Crystal & Theory & Remark & Work of separation [J/m²] \\
\hline
BaH$_2$(100) (Pnma) with an In$_4$Sn$_3$O$_{12}$(001) (P$\bar{1}$) overlayer & ML-r2SCAN+rVV10 & this method failed a lab check & 1.84 \\
R-3m Sb(0001) on R-3c Ba3W2O9(11-23) & ML-r2SCAN+rVV10 & this method failed a lab check & 0.31 \\
ScPdSb(110) (F$\bar{4}$3m) with a Ba$_2$ZnN$_2$(001) (I4/mmm) overlayer & ML-r2SCAN+rVV10 & this method failed a lab check & 0.92 \\
Ru(0001) (P6$_3$/mmc) with a MoS$_2$(0001) (P6$_3$/mmc) overlayer & ML-r2SCAN+rVV10 & this method failed a lab check & 1.65 \\
NbGa$_3$(101) (I4/mmm) with a BeTe(111)B (F$\bar{4}$3m) overlayer & ML-r2SCAN+rVV10 & this method failed a lab check & 1.70 \\
NbRu(100) (Fm$\bar{3}$m) with a Fe$_3$Al$_2$Si$_4$(001) (Cmcm) overlayer & ML-r2SCAN+rVV10 & this method failed a lab check & 4.42 \\
MgPSe$_3$(0001) (R$\bar{3}$) with a Ta$_3$N$_5$(001) (Cmcm) overlayer & ML-r2SCAN+rVV10 & this method failed a lab check & 0.40 \\
RuO$_2$(110) (P4$_2$/mnm) with a VRh$_3$(110) (Pm$\bar{3}$m) overlayer, lattice match 3 & ML-r2SCAN+rVV10 & this method failed a lab check & 3.46 \\
P63/mmc TaS2(0001) on P-4m2 InGaAs2(100) [zincblende (110)] & ML-r2SCAN+rVV10 & this method failed a lab check & 0.36 \\
AgCd$_2$GaS$_4$(010) (Pmn2$_1$) with a Cs(110) (Im$\bar{3}$m) overlayer & ML-r2SCAN+rVV10 & this method failed a lab check & 0.77 \\
TeO$_2$(101) (P4$_1$2$_1$2) with a MgAl$_2$Se$_4$(0001) (R$\bar{3}$m) overlayer & ML-r2SCAN+rVV10 & this method failed a lab check & 0.22 \\
Bi$_2$Se$_3$(0001) (R$\bar{3}$m) with a NdHg(110) (Pm$\bar{3}$m) overlayer & ML-r2SCAN+rVV10 & this method failed a lab check & 1.63 \\
TiPtGe(110) (F$\bar{4}$3m) with a BN(100) (F$\bar{4}$3m) overlayer & ML-r2SCAN+rVV10 & this method failed a lab check & 3.17 \\
GeO$_2$(110) (P4$_2$/mnm) with a Zr$_3$Ge(110) (P4$_2$/n) overlayer, lattice match 2 & ML-r2SCAN+rVV10 & this method failed a lab check & 3.60 \\
AlInP$_2$(112) (P$\bar{4}$m2) [zincblende (110)] with a Ti$_8$Se$_3$(001) (C2/m) overlayer & ML-r2SCAN+rVV10 & this method failed a lab check & 2.19 \\
BaZnF$_4$(010) (Cmc2$_1$) with a CuTe(001) (Pmmn) overlayer & ML-r2SCAN+rVV10 & this method failed a lab check & 0.26 \\
Ru(0001) (P6$_3$/mmc) with a Nb(110) (Im$\bar{3}$m) overlayer & ML-r2SCAN+rVV10 & this method failed a lab check & 5.55 \\
Mg(0001) (P6$_3$/mmc) with a Ba$_4$Sb$_2$O(101) (I4/mmm) overlayer, lattice match 2 & ML-r2SCAN+rVV10 & this method failed a lab check & 0.64 \\
TaC(100) (Fm$\bar{3}$m) with a Zr$_5$Al$_3$C(10$\bar{1}$0) (P6$_3$/mcm) overlayer & ML-r2SCAN+rVV10 & this method failed a lab check & 2.68 \\
SnO$_2$(110) (P4$_2$/mnm) with a V$_2$AlC(0001) (P6$_3$/mmc) overlayer & ML-r2SCAN+rVV10 & this method failed a lab check & 3.47 \\
Zr$_3$GeO$_8$(001) (I$\bar{4}$2m) with a Sr$_2$Sn(100) (Pnma) overlayer & ML-r2SCAN+rVV10 & this method failed a lab check & 1.21 \\
Fm-3m NaI(100) on F-43m GaAs(110) & ML-r2SCAN+rVV10 & this method failed a lab check & 0.21 \\
I-42d AgInTe2(001) on P-3m1 MgCl2(0001) & ML-r2SCAN+rVV10 & this method failed a lab check & 0.13 \\
Mg$_2$V$_2$O$_7$(001) (P$\bar{1}$) with a RuGa$_2$(001) (Fddd) overlayer & ML-r2SCAN+rVV10 & this method failed a lab check & 0.87 \\
Fm-3m NaCl(100) on C2/c Bi2Se3O10(110) & ML-r2SCAN+rVV10 & this method failed a lab check & 0.24 \\
InP(111)B (F$\bar{4}$3m) with a TiN(100) (Fm$\bar{3}$m) overlayer & ML-r2SCAN+rVV10 & this method failed a lab check & 1.17 \\
Fm-3m Ag(111) on P63/mmc AuSn(0001), fit 3 & ML-r2SCAN+rVV10 & this method failed a lab check & 1.96 \\
P63/mmc AgAlO2(10-10) on F-43m GaSb(110) & ML-r2SCAN+rVV10 & this method failed a lab check & 0.58 \\
Bi$_2$Se$_3$(0001) (R$\bar{3}$m) with an Ir(111) (Fm$\bar{3}$m) overlayer & ML-r2SCAN+rVV10 & this method failed a lab check & 1.28 \\
Fm-3m NaF(100) on P-3m1 SnS2(0001) & ML-r2SCAN+rVV10 & this method failed a lab check & 0.22 \\
Cs$_2$SnCl$_6$(111) (Fm$\bar{3}$m) with a TlBiS$_2$(01$\bar{1}$2) (R$\bar{3}$m) overlayer & ML-r2SCAN+rVV10 & this method failed a lab check & 0.25 \\
La$_2$O$_2$S(0001) (P$\bar{3}$m1) with a Ca$_4$Bi$_2$O(001) (I4/mmm) overlayer & ML-r2SCAN+rVV10 & this method failed a lab check & 0.72 \\